Machine-learning estimates for real and hypothetical materials.

When the Si₁₋ₓGeₓ (x = 0.65625)/Al₀.₆₂₅Ga₀.₃₇₅As₀.₆₈₇₅P₀.₃₁₂₅ interface, strained to GaAs (001) is calculated with ML-HSE06 with spin–orbit coupling (remark: this method failed a lab check), the ΔEc (second layer relative to the first layer) is 0.1 eV.
We ran ML-r2SCAN+rVV10 on the RuAl(110)/PdSe₂ monolayer contact and found that its work per unit area to rigidly separate the interface is 3.6 J/m2.
We ran ML-DFT-r2SCAN on amorphous SiO2/HfO2 with an oxide layer of 75% W and 25% Ti (remark: a learned potential made the glass; this method failed a lab check; the HfO2 is largely crystalline) and found that its gate threshold voltage shift is -0.19 V.
We ran ML-r2SCAN+rVV10 on triclinic Sr(HSeO₃)₂ (P1̄, No. 2) and found that its bulk modulus B is 34 GPa.
We ran ML-DFT-r2SCAN on WV2S4 (Immm) and found that its ρ(300 K) is 91 μΩ-cm.
We ran an ML model of the study of adsorption in HSE06+D4 (starting from r2SCAN's structures) on a (0001) slab of trigonal LaAlTeO₆ (P3̄1c, No. 163) and found that its fluorine adsorption energy E_ads at the HSE06-D4 level is 1.1 eV.
We ran ML-r2SCAN+rVV10 on CaSn4Te5 (C2/m) (remark: without LO-TO splitting) and found that its top zone-centre optical mode is 163 1/cm.
We ran ML-DFT-HSE06 on Be_Ge in tetragonal Ga₂GeBi₃AsSe₄ (I4̄2d, No. 122) (remark: further charges may be stable) and found that its trap level Et − Ev (0/-1) is 0.2 eV.
When Bi(0001) on YAlO3(100) (orthorhombic perovskite structure) is calculated with ML-r2SCAN+rVV10 (remark: this method failed a lab check), the interface separation energy is 0.4 J/m2.
When Ag(111) bonded to rock salt-type LiCl(001) is calculated with ML-r2SCAN+rVV10 (remark: this method failed a lab check), the interface separation energy is 0.4 J/m2.
When orthorhombic CuPdIn₂O₆ (Cmmm, No. 65) is calculated with ML-DFT-r2SCAN, the estimated band gap is 0.4 eV.
When a neutral Ru vacancy in Ru3Si (Pmma) (Ru-rich) is calculated with ML-DFT-r2SCAN, the energy of formation is 1.3 eV.
We ran ML-DFT-HSE06 on Y2LaS (Cmcm) and found that its estimated band gap is 0.0 eV.
We ran ML-r2SCAN+rVV10 on rhombohedral Sr₃Bi₂Se₂S₄ (R3̄m, No. 166) and found that its hole mass is 1.0 m_e.
When K_Ba in cubic Ba₂YSbO₆ (Fm3̄m, No. 225) is calculated with ML-DD-RSH-CAM (remark: further charges may be stable), the trap level Et − Ev (0/-1) is 1.4 eV.
When glassy SiO₂-HfO₂-GeO₂ (molar ratio 57:24:19) is calculated with ML-r2SCAN+rVV10 (remark: a learned potential made the glass), the mass density ρm is 3.9 g/cm^3.
When monoclinic Ba₂ZrReN₅ (C2, No. 5) is calculated with ML-DFT-r2SCAN, the static εr is 22.
We ran ML-r2SCAN+rVV10 with HSE06 band edges on SnTe(100)/cubic GeTe(100), coincidence cell 2 and found that its ΔEv (film relative to the substrate) is 0.1 eV.
When rhombohedral Na₂Ni(CO₃)₂ (R3̄, No. 148) is calculated with ML-r2SCAN+U+rVV10 (remark: without LO-TO splitting), the top zone-centre optical mode is 1436 1/cm.
We ran ML-r2SCAN+rVV10 on a (001) slab of tetragonal MgIn₆As₄Te₄ (I4̄2m, No. 121) and found that its valence band maximum below the vacuum level is 5.2 eV.
We ran ML-DFT-r2SCAN on hexagonal Sr₂NiPtP₂ (P6̄m2, No. 187) and found that its G is 44 GPa.
When monoclinic AgGaSnO₄ (C2/c, No. 15) is calculated with ML-DFT-r2SCAN, the conduction-band effective mass is 0.3 m_e.
When W_Ta in cubic Ca₂CoTaO₆ (Fm3̄m, No. 225) is calculated with ML-DFT-HSE06 (remark: further charges may be stable), the trap level Et − Ev (0/-1) is 3.6 eV.
When HfTa6Pd6 (P6/mmm) is calculated with ML-DFT-r2SCAN (remark: without LO-TO splitting), the top zone-centre optical mode is 241 1/cm.
When a film of largely disordered ReTl on a-ZrO₂ is calculated with ML-DFT-r2SCAN (remark: a learned potential made the glass), the unrelaxed Wad is 0.6 J/m2.
When monoclinic BaNbO(IO₃)₅ (Cc, No. 9) is calculated with ML-DFT-r2SCAN, the conduction-band effective mass is 3 m_e.
We ran ML-r2SCAN with HSE06 band edges on Sn on Bi's site in Rb2Bi2(SO3)3F2 (Cm) (remark: further charges may be stable) and found that its trap level Et − Ev (+1/0) is 1.5 eV.
We ran ML-DFT-r2SCAN on a film of In₃Ta on a-Al₂O₃, interfacial oxygen 7 nm⁻² (remark: a learned potential made the glass; this method failed a lab check) and found that its EWF is 4.8 eV.
When orthorhombic NiSnTiO₅ (Pnma, No. 62) is calculated with ML-r2SCAN+U, the estimated band gap is 2.6 eV.
We ran ML-r2SCAN+rVV10 on a stack of two CdSe monolayers (remark: this method failed a lab check) and found that its separation energy per unit area is 0.29 J/m2.
When a film of largely disordered Hf₃Be on a-HfO₂ is calculated with ML-DFT-r2SCAN (remark: a learned potential made the glass), the unrelaxed Wad is 4.1 J/m2.
When amorphous Sn63Ba20W17 oxide is calculated with ML-r2SCAN+rVV10 (remark: a learned potential made the glass), the Young's modulus is 79 GPa.